The numbers that follow are not calculations or measurements: all are machine-learned estimates of what the specified method would give. Some random noise has been added.

Note on Au(001) on O-ended delafossite-type PtCoO2(0001) with C at 0.40 monolayer coverage trapped beneath the film (remark: not checked against measurements): relaxed separation work (lower of the values for leaving the impurity on the film or on the substrate) with ML-predicted r2SCAN is 1.22 J/m².
The ML-predicted r2SCAN functional places the impurity-modified work of separation for Ir(111) on ruthenium diboride-type RuB2(110) with a sheet density of 1.1e15 F atoms per cm² where the two meet (remark: not checked against measurements) at 0.3 J/m².
The ML-predicted r2SCAN+rVV10 data give the relaxed film-substrate work of separation for rock salt-type MgO(001) coated with Nb(110), with B at 0.56 monolayer coverage at the boundary (remark: this method failed a lab check: a work of adhesion's change between two substrates) as 0.9 J/m2.
Q: What is the ML-predicted r2SCAN relaxed work of adhesion for Ag(001) bonded to PtCoO2(01-12) (delafossite structure) with Si at 0.80 monolayer coverage in between (remark: not checked against measurements)? A: about 1.5 J/m².
The relaxed work of adhesion for a film of Cu(001) on wurtzite-type ZnO(10-10) with B at a dose of 5.0e14 cm^-2 at the interface (remark: not checked against measurements), according to ML-predicted r2SCAN, is 2.2 J/m2.
Using ML-predicted r2SCAN, we find that the work of separation after relaxation for the interface between TiAl(101) and TiSi-ended Mn5Si3-type Ti5Si3(0001) containing 3.1 F atoms per square nanometre (remark: not checked against measurements) is 1.89 J/m2.
Using ML-predicted r2SCAN+rVV10, we find that the separation energy per unit area (after relaxation, impurity kept on the side that minimizes the energy) for Na(110) on rock salt-type TaN(001) with B at 4.3 atoms per nm² trapped beneath the film (remark: this method has passed no lab check, and failed one on pairs that react) is about 1.35 J/m².
Going by ML-predicted r2SCAN+rVV10, the relaxed separation work for Ir(111) in contact with M′-fergusonite-type YTaO4(010) across an interface containing C at an areal density of 3.7 nm^-2 (remark: this method failed a lab check: a work of adhesion's change between two substrates) should be 0.6 J/m2.
The predicted separation energy per unit area (after relaxation, impurity kept on the side that minimizes the energy) for an overlayer of Ag(111) on YB6(111) (calcium hexaboride structure) with C impurities at 4.6e14 cm⁻² at the buried interface (remark: this method has passed no lab check, and failed one on pairs that react), using ML-predicted r2SCAN+rVV10, is 1.6 J/m2.
With ML-predicted r2SCAN, the relaxed adhesion energy (work per area to split the interface, minimized over which surface keeps the impurity) for an interface holding F at a coverage of 0.88 ML between Au(001) and Hf-ended orthorhombic perovskite-type SrHfO3(101) (remark: not checked against measurements) is about 1.8 J/m².
For a film of Cd(0001) on rhenium diboride-type ReB2(10-10) with B at a dose of 5.6e14 cm^-2 at the interface (remark: not checked against measurements), the ML-predicted r2SCAN impurity-modified work of separation is 1.2 J/m².
Density functional theory with ML-predicted r2SCAN+rVV10 puts the work of separation (relaxed separated slabs minus the joined interface, per unit area, with the impurity on its preferred side) for the W(110)/B-ended ScB2(11-21) (aluminium diboride structure) stack with 11.9 atoms of N per square nanometre between the layers (remark: this method has passed no lab check, and failed one on pairs that react) at 3.50 J/m².
The short answer is that the ML-predicted r2SCAN+rVV10 relaxed separation work (lower of the values for leaving the impurity on the film or on the substrate) for O-ended PdCoO2(0001) (delafossite structure) coated with Au(111), with 6.3e14 atoms/cm² of Si at the boundary (remark: this method has passed no lab check, and failed one on pairs that react) is 2.6 J/m2.
